# Estimates from a network trained on simulations for known or invented materials (not simulated directly)

Calculations on rhombohedral Sc4Ni2CoIn in No. 166 with ML-r2SCAN yield a volume-specific absorption cross-section σ_abs/V of a small sphere in H₂O (700–1350 nm) of 7.99 μm²/μm³.
Calculations on Co6OF11 in Cm with ML-r2SCAN yield an elastic modulus (E) of 90 GPa.